# Estimates from a network trained on simulations

| formula | symmetry | method | conduction-band polaron mass [mₑ] |
|---|---|---|---|
| RhPO | Pca2₁, #29 | ML-r²SCAN | 0.84 |
| RaBi₂O₆ | P3̄1m, #162 | ML-r2SCAN+U | 0.61 |
| DyAgTeS | R-3m | ML-r2SCAN+rVV10 and r2SCAN | 0.78 |
| Zn₂GaO₂N | Cmc2₁, #36 | ML-r²SCAN | 0.215 |
| LaGeSnAs₃ | P2₁/m, #11 | ML-r2SCAN+rVV10 and r2SCAN | 0.400 |
| Rb₂NaYCl₆ | P2₁/c, #14 | ML-r2SCAN+rVV10 and r2SCAN | 10.9 |
| Li₃Gd₇Ta₈O₃₂ | I4/mmm, #139 | ML-r²SCAN | 2.83 |
| Al₂GaNbO₇ | Imma, #74 | ML-r²SCAN | 2.96 |
| CdCo2HgRh2O8 | Fd-3m | ML-r²SCAN | 0.61 |
| Y₃In₂FeO₉ | Cmmm, #65 | ML-r²SCAN | 6.8 |
| Sc₂CO | Pna2₁, #33 | ML-r²SCAN | 0.58 |
| Cs₄Rb₂Hf₃F₁₈ | P1̄, #2 | ML-r²SCAN | 2.19 |